Within ML-r2SCAN, the crystalline Nb3MgN4–ZrO2 interface (remark: a learned potential made the glass) is found to have an unrelaxed work of separation of 2.2 J/m^2.
C10H10Br2Cl2O3 (P-1) was studied in ML-r2SCAN+rVV10, where its electron effective mass equals 6 m0.